# Surrogate-model predictions (not simulated directly)

ML-DFT-HSE06 run on HfAlInO₅ [Imm2], (010) facet, from the bulk band edges finished: VBM depth below vacuum = 8.64 eV
ML-r²SCAN+rVV10 run on CsAs5 [Pmc21], (100) surface finished: VBM depth below vacuum = 3.74 eV
ML-r²SCAN+rVV10 run on Ag(100) contact to ML WSi₂N₄ finished: unrelaxed W_sep = 0.43 J/m²
ML-DFT-r2SCAN run on La3Al3Ge2 [Cmcm] finished: formation energy per atom = -0.67 eV/atom
ML-DFT-r2SCAN run on Co [P6₃/mmc], dilute Si dopant finished: solution enthalpy referenced to the pure solute element = -1.01 eV
ML-DFT-r2SCAN run on PdRu [P4/mmm], (211) facet finished: work function = 4.74 eV
ML-DFT-r2SCAN run on C₇H₄ClFO [P2₁/c] finished: high-frequency dielectric constant ε∞ (r2SCAN) = 2.96
ML-r²SCAN+D3 run on a-As–Se (42 at.% As and 58 at.% Se) (remark: a learned potential made the glass) finished: estimated band gap Eg excluding band-tail states = 1.68 eV
ML-r²SCAN+rVV10 run on CaPm2TlN [P4/mmm] finished: G-modulus = 61 GPa
ML-DFT-r2SCAN run on Ho₂O₂SiN₂ [P3̄m1] finished: ε_inf = 4.61
ML-DFT-r2SCAN run on ZrCoRuIn [F-43m] finished: formation energy per atom = -0.37 eV/atom
ML-DFT-r2SCAN run on Ta₄C₃H₂ [R3̄m] finished: formation energy per atom = -0.51 eV/atom
ML-DFT-r2SCAN run on a-SiCNH (atomic ratio Si:C:N:H = 17:25:17:41, ρ = 2.484 g/cm³) (remark: a learned potential made the glass) finished: εs = 6.71
an ML model of a learned potential run on amorphous Si64Al36 oxynitride with 28% N finished: specific mass = 2.67 g/cm3
ML-r²SCAN+U and HSE06 run on Be2Fe2GeSiO8 [P4122] finished: static εr = 10.4
ML-DFT-r2SCAN run on a-Y₀.₅Al₀.₃₃Si₀.₁₇Ox (remark: a learned potential made the glass) finished: ΔEf = -3.44 eV/atom
ML-r²SCAN+rVV10 with HSE06 band edges run on Ti₃C₂Cl₂ contact to ML α-In₂Se₃ (octahedral In down) (remark: this method failed a lab check) finished: electron Schottky barrier = -0.19 eV
an ML model of the study of a defect (r²SCAN, against HSE06's band edges) run on langasite-type TaAl₃Ca₃Si₂O₁₄, interstitial hydrogen atom (remark: further charges may be stable) finished: defect formation energy for a midgap Fermi level, minimized over the allowed atomic chemical potentials = 0.81 eV
ML-r²SCAN and r²SCAN+rVV10 run on Cd₂HgSe₃ [Pm] finished: static εr = 13.7
ML-DFT-r2SCAN run on CdRh/a-Al₂O₃, with 4.5 O/nm² at the interface (remark: a learned potential made the glass; this method failed a lab check) finished: EWF = 5.29 eV
ML-DFT-HSE06 run on GaZrBO₅ [Pnma] finished: estimated energy gap = 5.74 eV
ML-DFT-r2SCAN run on PtSi in contact with GaN(0001̄) finished: interfacial energy γ = 1.09 J/m²
ML-r²SCAN+rVV10 run on a-Ge₀.₄₄In₀.₂₉Pb₀.₁₅La₀.₁₂Ox (remark: a learned potential made the glass) finished: gravimetric density = 5.96 g/cm3
ML-DFT-r2SCAN run on Bi2Al4O9 [Pbam] finished: average linear thermal expansion coefficient at room temperature = 4.7 ppm/°C
ML-DFT-r2SCAN run on ZrMnN2 [P4/mmm], (100) surface finished: work function = 3.14 eV
ML-DFT-HSE06 run on HfKCsO₃ [Cmcm], (131) facet, from the bulk band edges finished: VBM depth below vacuum = 5.34 eV
ML-DFT-r2SCAN run on Pd₂Ir₂Ni₅Co₅Ti₄ [P3m1] finished: formation energy per atom = -0.37 eV/atom
ML-DFT-r2SCAN run on Nb₂SrSi₄O₁₄ [Pc] finished: formation energy per atom = -3.05 eV/atom
ML-DFT-r2SCAN run on crystalline Ru₃Ir/a-HfO₂, with 7 O/nm² at the interface (remark: a learned potential made the glass; this method failed a lab check) finished: EWF = 5.75 eV
ML-r²SCAN+rVV10 run on Fm-3m Mg2Si(110) on R-3m SnSb2Te4(0001) (remark: this method failed a lab check) finished: work of separation (WoS) = 0.54 J/m²
ML-DFT-r2SCAN run on TiSi₂N₄ [P3̄m1] finished: G-modulus = 75 GPa
ML-DFT-r2SCAN run on amorphous As56La36Ta8 oxide (remark: a learned potential made the glass) finished: ΔEf = -2.64 eV/atom